ML-hybrid DFT (HSE06) predicts that CsCaI2Cl in Cmcm has a predicted band gap of 4.8 eV.
ML-r2SCAN+rVV10 predicts that Na2Ag2TiS4 in I-42m has an electron effective mass of 2.3 electron masses.
ML-r2SCAN+rVV10 predicts that zirconium trisulfide (001) (P2_1/m) on Cu3Au(111) (Pm-3m) (remark: this method failed a lab check) has a work of separation of 1.2 J/m².
ML-hybrid DFT (HSE06) predicts that Tl2NiAs2Se5 in C2/c has a predicted band gap of 1.1 eV.